# Approximate values from a learned model (not calculations)

Crystal; Symmetry; System; Method; Phonon thermal conductivity κph in grains of size 100 nm [W/(m·K)]
monoclinic ZrDySi2O7; C2, #5; at a temperature of 300 K; ML-r2SCAN+U; 4.02
Mg3MnCr12Co2Se24; F-43m; at 300 K; ML-r²SCAN; 4.05
Ca3Al2N4; Pnna; at 300 K; ML-r²SCAN; 3.39
orthorhombic KAuSe2; Pmmm, #47; at a temperature of 300 K; ML-r²SCAN; 2.71
tetragonal RbBiO; I4/mmm, #139; at a temperature of 300 K; ML-r2SCAN+rVV10; 1.14
BiMoO4F; P21/c; at 300 K; ML-r²SCAN; 1.11
rhombohedral TiTa(PO4)3; R-3, #148; at a temperature of 300 K; ML-r²SCAN; 1.50
orthorhombic SrGe10; Cmc21, #36; at a temperature of 300 K; ML-r²SCAN; 1.98
Ba5P4; Cmce; at 300 K; ML-r2SCAN+rVV10; 0.93
monoclinic Zr2CoIrSb2; Pm, #6; at a temperature of 300 K; ML-r²SCAN; 8.0
monoclinic CaGdGaHfO6; Pc, #7; at a temperature of 300 K; ML-r²SCAN; 2.75
orthorhombic TaNiSbO6; Pbcn, #60; at a temperature of 300 K; ML-r²SCAN; 6.3